A fitted model's guesses for known or invented materials (not first-principles results):

With ML-r2SCAN+rVV10, we obtain for the (130) facet of OTeZr [#12] a γ_surf of 0.40 J/m2.
Calculations on the (110) facet of Cu3Pd [#221] with ML-r2SCAN meta-GGA yield a γ_surf of 1.78 J/m2.
With ML-r2SCAN meta-GGA, we obtain for the (21-31) facet of Al3CuGe2Sc3 [#189] a γ_surf of 1.35 J/m2.
Calculations on the (100) facet of Cl4Cs2I2Pt [#139] with ML-r2SCAN+rVV10 yield a γ_surf of 0.21 J/m2.
With ML-r2SCAN+rVV10, we obtain for the (11-20) facet of MgPo [#166] a γ_surf of 0.43 J/m2.
With ML-r2SCAN meta-GGA, we obtain for the (001) facet of Ge3HfTa2 [#123] a γ_surf of 1.13 J/m2.
Calculations on the (011) facet of BS2V3 [#71] with ML-r2SCAN meta-GGA yield a γ_surf of 1.30 J/m2.
With ML-r2SCAN+rVV10, we obtain for the (001) facet of Li3P2Sr [#12] a γ_surf of 0.70 J/m2.